According to ML-r2SCAN shifted to the HSE06 gap, K3ReO2(CF)4 (P-1, no. 2) has an α_dir(589 nm) of 0 per μm.
At the ML-DFT (r2SCAN) level, Ta3In2 (P4/mbm) shows an elastic tensor component C11 of 241 GPa.
At the ML-r2SCAN shifted to the HSE06 gap level, Hf3Tl7V2F27 (P42/n, no. 86) shows an index of refraction at 589 nm of 1.7.
According to ML-r2SCAN + spin-orbit coupling, Na3UN3 (Pm-3m) has a spin-splitting parameter α of the valence band of 0.000 eV Å.
At the ML-r2SCAN+U shifted to the HSE06 gap level, NiCa2F6 (C2/c) shows an α_dir(589 nm) of 0 per μm.
According to ML-r2SCAN+rVV10 with HSE06 band edges, the point defect Ru(Zn) in ordered Cd0.5Zn0.5Se (I-42d, no. 122) (growth conditions giving the lowest defect formation energy) (remark: further charges may be stable) has a formation energy at the VBM for charge state +1 of 0.8 eV.
At the ML-r2SCAN shifted to the HSE06 gap level, Na8PaSi2AgS10 (P2/m) shows an α_dir(589 nm) of 0 per μm.
At the ML-r2SCAN+rVV10 with HSE06 band edges level, orthorhombic dinickel silicide (101)/cubic iridium triantimonide (110) (remark: this method failed a lab check) shows a hole Schottky barrier of -0.1 eV.